Estimates from a network trained on simulations for possibly hypothetical materials:

compound  space group  method  result
Mo5Ta3  Immm  ML-r²SCAN  plasma frequency ωp 6.78 eV
NiZrB2  Pnma  ML-r²SCAN  plasma frequency ωp 2.19 eV
RuZn3VNb5Ta3  Cmmm  ML-r²SCAN  plasma frequency ωp 3.67 eV
Co7Tb3Si2  R-3m  ML-r²SCAN  plasma frequency ωp 1.90 eV
W2Ho2C3  C2/m  ML-r²SCAN+rVV10  plasma frequency ωp 3.04 eV
SnTi2Mg  P4/mmm  ML-r²SCAN  plasma frequency ωp 2.61 eV
Y6P5  C2/m  ML-r²SCAN  plasma frequency ωp 2.61 eV
YbSc22In19Cu8Ir  Pccm  ML-r²SCAN  r2SCAN plasma frequency 2.00 eV
Ni4Ca3Si2  C2/m  ML-r²SCAN  plasma frequency ωp 4.02 eV
PbHo2Se  Cmcm  ML-r²SCAN  r2SCAN plasma frequency 3.09 eV
SnNd3C  Pm-3m  ML-r²SCAN+rVV10  plasma frequency ωp 3.24 eV
Ru2SnNiZnY6  P1  ML-r²SCAN  plasma frequency ωp 2.16 eV